Estimated by a model fitted to DFT

{"formula": "monoclinic HfO2", "sg": "P21/c", "case": "P on Hf's site next to interstitial vanadium (V, which isn't a vacancy)", "xc": "ML-estimated HSE06", "binding energy (positive if they attract) (P_Hf(+1) + vanadium_i(+2) → P_Hf–vanadium_i(+3)) [eV]": 0.54}
{"formula": "4H-silicon carbide", "case": "vacancy–Cr complex (Va_{Si}–Cr_{i})", "xc": "ML-predicted HSE06", "remark": "shallow levels aren't counted", "transition level below conduction band (+1/0) [eV]": 2.23}